Estimated by a model fitted to DFT

[surrogate r2SCAN+rVV10] SrNbO3(010) on top of NbGa3(001): ideal work of separation = 2 J/m^2
[surrogate r2SCAN+rVV10] NbSe2(0001) on top of Na2Te(111) (remark: this method failed a lab check: work of separation): ideal work of separation = 0.37 J/m^2
[surrogate r2SCAN+rVV10] BaMg2As2(0001) on top of ε-GaSe(0001): ideal work of separation = 0.35 J/m^2
[surrogate r2SCAN+rVV10] Fm-3m Co2MnGa(100) on Pm-3m RbAu(100) (remark: this method failed a lab check: work of separation): ideal work of separation = 1.69 J/m^2
[surrogate r2SCAN+rVV10] LaNi2(110) on top of VFeSb(110) (remark: this method failed a lab check: work of separation): ideal work of separation = 3.05 J/m^2
[surrogate r2SCAN+rVV10] LaYO3(100) on top of XeF4(10-2): ideal work of separation = 2.04 J/m^2
[surrogate r2SCAN+rVV10] MnPd(001) on top of SrHfO3(001) (remark: this method failed a lab check: work of separation): ideal work of separation = 1.54 J/m^2
[surrogate r2SCAN+rVV10] Fe(100) on top of CrB4(101): ideal work of separation = 4.23 J/m^2
[surrogate r2SCAN+rVV10] Sc(0001)/MgWO4(−111) (remark: this method failed a lab check: a work of adhesion's change between two substrates): ideal work of separation = 3.11 J/m^2
[surrogate r2SCAN+rVV10] Zr(0001)/MoB2(01−12) (remark: this method has passed no lab check, and failed one on pairs that react): ideal work of separation = 4.75 J/m^2
[surrogate r2SCAN+rVV10] Pb(001)/Ga-terminated Ti2GaC(0001) (remark: this method has passed no lab check, and failed one on pairs that react): ideal work of separation = 1.24 J/m^2
[surrogate r2SCAN+rVV10] Fe3Si(110) on top of NdPdBi(110) (remark: this method failed a lab check: work of separation): ideal work of separation = 2.35 J/m^2